{"formula": "hexagonal Cs2Se2", "sg": "#189", "case": "nitrogen incorporated on the selenium sublattice", "xc": "ML-DD-RSH-CAM", "remark": "further charges may be stable", "charge-state transition level (0/−1) under the CBM [eV]": 0.42}
{"formula": "Bi2Te2S", "sg": "R-3m", "case": "N on S's site", "xc": "ML-r2SCAN+rVV10 with HSE06 band edges", "remark": "further charges may be stable", "charge-state transition level (0/−1) under the CBM [eV]": 0.75}
{"formula": "tetragonal LaBiCu2O2Se2", "sg": "#99", "case": "lead incorporated on the bismuth sublattice", "xc": "ML-r2SCAN with HSE06 band edges", "remark": "further charges may be stable", "charge-state transition level (0/−1) under the CBM [eV]": 1.00}
{"formula": "tetragonal Na2HgO2", "sg": "#139", "case": "nitrogen incorporated on the oxygen sublattice", "xc": "ML-HSE06", "remark": "further charges may be stable", "charge-state transition level (0/−1) under the CBM [eV]": 0.41}
{"formula": "TiFeRuSi", "sg": "F-43m", "case": "Sn on Si's site", "xc": "ML-r2SCAN with HSE06 band edges", "remark": "further charges may be stable", "charge-state transition level (0/−1) under the CBM [eV]": 0.42}
{"formula": "ZnBeTe2", "sg": "Pmn21", "case": "Li on Be's site", "xc": "ML-HSE06", "remark": "further charges may be stable", "charge-state transition level (0/−1) under the CBM [eV]": 2.51}
{"formula": "YCuSeS", "sg": "Pnma", "case": "S vacancy", "xc": "ML-DD-RSH-CAM", "remark": "further charges may be stable", "charge-state transition level (0/−1) under the CBM [eV]": 0.25}
{"formula": "Ra2Ni(BO3)2", "sg": "R-3m", "case": "O vacancy", "xc": "ML-r2SCAN with HSE06 band edges", "remark": "further charges may be stable", "charge-state transition level (0/−1) under the CBM [eV]": 0.93}
{"formula": "monoclinic AgZnGaTe3", "sg": "#8", "case": "nitrogen incorporated on the tellurium sublattice", "xc": "ML-r2SCAN+rVV10 with HSE06 band edges", "remark": "further charges may be stable", "charge-state transition level (0/−1) under the CBM [eV]": 0.99}
{"formula": "zinc-blende ZnTe", "case": "fluorine incorporated on the tellurium sublattice", "xc": "ML-r2SCAN+rVV10 with HSE06 band edges", "remark": "further charges may be stable", "charge-state transition level (0/−1) under the CBM [eV]": 1.01}
{"formula": "orthorhombic (H3O)NaSO4", "sg": "#33", "case": "nitrogen incorporated on the oxygen sublattice", "xc": "ML-r2SCAN with HSE06 band edges", "remark": "further charges may be stable", "charge-state transition level (0/−1) under the CBM [eV]": 5.17}
{"formula": "rhombohedral CaSnB2S6", "sg": "#148", "case": "lithium incorporated on the calcium sublattice", "xc": "ML-r2SCAN+rVV10 with HSE06 band edges", "remark": "further charges may be stable", "charge-state transition level (0/−1) under the CBM [eV]": 1.74}
{"formula": "triclinic Mg2Lu2O5", "sg": "#2", "case": "oxygen vacancy", "xc": "ML-r2SCAN with HSE06 band edges", "remark": "further charges may be stable", "charge-state transition level (0/−1) under the CBM [eV]": 0.04}
{"formula": "tetragonal ordered BeSn0.5Ge0.5As2", "sg": "#82", "case": "oxygen incorporated on the arsenic sublattice", "xc": "ML-DD-RSH-CAM", "remark": "further charges may be stable", "charge-state transition level (0/−1) under the CBM [eV]": 0.81}
{"formula": "rhombohedral CaMg(CO3)2", "sg": "#148", "case": "nickel incorporated on the magnesium sublattice", "xc": "ML-HSE06", "remark": "further charges may be stable", "charge-state transition level (0/−1) under the CBM [eV]": 1.75}
{"formula": "triclinic Mg2Ti6P2Pt3O25", "sg": "#2", "case": "hydrogen interstitial", "xc": "ML-HSE06", "remark": "further charges may be stable", "charge-state transition level (0/−1) under the CBM [eV]": 0.36}
{"formula": "tetragonal AgCuZnSiSe4", "sg": "#82", "case": "copper antisite on the zinc site", "xc": "ML-r2SCAN+rVV10 with HSE06 band edges", "remark": "further charges may be stable", "charge-state transition level (0/−1) under the CBM [eV]": 1.27}
{"formula": "Ga2GeS3", "sg": "Cmc21", "case": "Ga on Ge's site", "xc": "ML-HSE06", "remark": "further charges may be stable", "charge-state transition level (0/−1) under the CBM [eV]": 1.24}
{"formula": "monoclinic C8H7NS", "sg": "#4", "case": "zinc incorporated on the carbon sublattice", "xc": "ML-HSE06", "remark": "further charges may be stable", "charge-state transition level (0/−1) under the CBM [eV]": 0.91}
{"formula": "SrAs2O6", "sg": "P-31m", "case": "K on Sr's site", "xc": "ML-DD-RSH-CAM", "remark": "further charges may be stable", "charge-state transition level (0/−1) under the CBM [eV]": 5.04}
{"formula": "hexagonal CsCdBr3", "sg": "#194", "case": "lithium incorporated on the cadmium sublattice", "xc": "ML-r2SCAN+rVV10 with HSE06 band edges", "remark": "further charges may be stable", "charge-state transition level (0/−1) under the CBM [eV]": 3.30}
{"formula": "tetragonal In2TeSe2", "sg": "#109", "case": "carbon incorporated on the tellurium sublattice", "xc": "ML-r2SCAN+rVV10 with HSE06 band edges", "remark": "further charges may be stable", "charge-state transition level (0/−1) under the CBM [eV]": 0.84}
{"formula": "Ga2SiSe", "sg": "I-42d", "case": "B on Si's site", "xc": "ML-HSE06", "remark": "further charges may be stable", "charge-state transition level (0/−1) under the CBM [eV]": 1.78}
{"formula": "W3Te2Se4", "sg": "P-6m2", "case": "Sm on W's site", "xc": "ML-r2SCAN+rVV10 with HSE06 band edges", "remark": "further charges may be stable; 4f levels left out", "charge-state transition level (0/−1) under the CBM [eV]": 0.89}
{"formula": "triclinic C10H30N4NiO6", "sg": "#2", "case": "nickel vacancy", "xc": "ML-HSE06", "remark": "further charges may be stable", "charge-state transition level (0/−1) under the CBM [eV]": 2.71}
{"formula": "orthorhombic BiAgPdS3", "sg": "#19", "case": "silver vacancy", "xc": "ML-DD-RSH-CAM", "remark": "further charges may be stable", "charge-state transition level (0/−1) under the CBM [eV]": 1.35}
{"formula": "hexagonal Bi3(TeO6)(BO3)", "sg": "#173", "case": "nitrogen incorporated on the oxygen sublattice", "xc": "ML-DD-RSH-CAM", "remark": "further charges may be stable", "charge-state transition level (0/−1) under the CBM [eV]": 3.07}
{"formula": "polar orthorhombic ZrO2", "case": "yttrium incorporated on the zirconium sublattice", "xc": "ML-HSE06", "remark": "further charges may be stable", "charge-state transition level (0/−1) under the CBM [eV]": 4.77}
{"formula": "monoclinic SrY2O4", "sg": "#12", "case": "magnesium incorporated on the yttrium sublattice", "xc": "ML-HSE06", "remark": "further charges may be stable", "charge-state transition level (0/−1) under the CBM [eV]": 4.12}
{"formula": "tetragonal CaGeP2", "sg": "#122", "case": "carbon incorporated on the phosphorus sublattice", "xc": "ML-HSE06", "remark": "further charges may be stable", "charge-state transition level (0/−1) under the CBM [eV]": 1.70}
{"formula": "triclinic SrZr(PO4)2", "sg": "#2", "case": "nitrogen incorporated on the oxygen sublattice", "xc": "ML-r2SCAN with HSE06 band edges", "remark": "further charges may be stable", "charge-state transition level (0/−1) under the CBM [eV]": 3.92}